Machine-learning estimates, not calculations

We ran ML-predicted r2SCAN+rVV10 on a film of TaC(100) on Ir(110) and found that its work of separation is 3.94 J/m².
We ran ML-predicted r2SCAN+rVV10 on a film of TaP(103) on Ca₂SnO₄(010) (remark: this method failed a lab check: work of separation) and found that its work of separation is 1.52 J/m².